Machine-learning estimates for real and hypothetical materials

When Mn₂GeB₄SeO₁₃ (P312) is calculated with ML-HSE06, the electronic contribution to the dielectric constant is 3.41.
We ran ML-HSE06 + SOC on the In₀.₅Al₀.₃₁₂₅Ga₀.₁₈₇₅As/In₀.₃₇₅Al₀.₆₂₅As₀.₆₈₇₅P₀.₃₁₂₅ heterojunction (substrate: InP(110)) (remark: this method failed a lab check) and found that its conduction band lineup (In₀.₃₇₅Al₀.₆₂₅As₀.₆₈₇₅P₀.₃₁₂₅ measured from In₀.₅Al₀.₃₁₂₅Ga₀.₁₈₇₅As) is 0.40 eV.